# Properties predicted by machine learning for materials that may not exist

With ML-r²SCAN+U, with HSE06's ε∞, we obtain for monoclinic Na2Fe2SiGeO8 in Cm a static dielectric constant κ of 7.6.

With ML-r²SCAN+rVV10 with HSE06 band edges, we obtain for Fd-3m MgIn2S4 (100) deposited on Fd-3m C (100) a ΔEv (film relative to the substrate) of -0.67 eV.

Calculations on Se_{As} in rhombohedral CdGaAsSe in R3m (at the chemical potential limit most favorable to the defect) with ML-r²SCAN+rVV10 with HSE06 band edges (remark: further charges may be stable) yield a defect formation energy E^f for a mid-gap Fermi level of -0.02 eV.

With an ML model of a learned potential, we obtain for amorphous Al54Sr19La18Si9 oxide a density ρ of 3.87 g cm⁻³.

Calculations on a-Ge21Si19Se60 (at.%) with ML-r²SCAN+D3 (remark: a learned potential made the glass) yield a ΔEf of -0.27 eV/atom.

Calculations on the orthorhombic Hf2Zr2CuGa(131) surface in Cmmm with ML-r2SCAN yield a surface energy of 1.86 J/m².

With ML-r2SCAN, we obtain for a neutral Sc vacancy in ScZn4C in P21/m (Sc-rich) a formation enthalpy of 4.05 eV.

Calculations on Y in Au at 450 K with ML-r2SCAN yield a free energy of solute segregation to grain boundaries of -0.48 eV.

Calculations on monoclinic Ba3LuNp2O9 in Cm with ML-r2SCAN yield an effective mass (holes) of 17.8 m₀.

With ML-r2SCAN, we obtain for the (100) surface of La5Ti2 in Ibam an electron work function of 2.75 eV.

Calculations on tetragonal Sr2Cu3O4Br2 in I4/mmm with ML-PBEsol+U yield an optical permittivity ε_opt of 5.06.

With ML-r²SCAN+rVV10 with HSE06 band edges, we obtain for a R-3m Ti5Al2C3 (0001) contact on P63/mmc GaSe (0001) (remark: this method failed a lab check) an n-type barrier height of 1.26 eV.

With ML-r²SCAN with HSE06 band edges, we obtain for Ti_{Cu} in monoclinic AgCuTiSe3 in P21/m (at the chemical potential limit most favorable to the defect) (remark: further charges may be stable) a defect formation energy E^f for a mid-gap Fermi level of 1.46 eV.

With ML-r²SCAN+rVV10, we obtain for the (101) surface of orthorhombic SbSI (antimony sulfoiodide) in Pnma an E_vac − E_VBM of 6.08 eV.

Calculations on the 1L-phosphorene/Ni (110) interface with ML-r²SCAN+rVV10 with HSE06 band edges (remark: this method failed a lab check) yield an n-type barrier height of 0.70 eV.

Calculations on a dilute solid solution of yttrium in hexagonal Co (cobalt) in P63/mmc with ML-r2SCAN yield an enthalpy of solution from the pure element of 1.80 eV.

With ML-r²SCAN+rVV10, we obtain for the NbOCl2 homobilayer (remark: this method failed a lab check) an energy per unit area required to separate the layers of 0.218 J/m².

With ML-r²SCAN+rVV10, we obtain for Zn(0001) on Nb2C(01−11) (anti-CdI2 structure) (remark: this method failed a lab check) a reversible work per unit area to separate the interface into two free surfaces of 2.55 J/m².

Calculations on monoclinic BIrWSeS in P21/c with ML-HSE06 yield an estimated Eg of 0.13 eV.

Calculations on tetragonal Sc3Ru4Ge in P4/mmm with ML-r2SCAN yield a shear modulus G of 74 GPa.

Calculations on cubic Ca6Hf7Mg2OsN12 in Fm-3m with ML-r²SCAN+rVV10 yield a shear modulus G of 119 GPa.

With ML-RPBE, we obtain for the monoclinic Co3Al4(100) surface in C2/m an electron work function of 4.12 eV.

Calculations on orthorhombic HgZnTe2 in Pmn21 with ML-r²SCAN and r²SCAN+rVV10 yield a static dielectric constant κ of 15.1.

Calculations on YPdAl in Pnma with ML-r2SCAN yield an E_f of -0.92 eV/atom.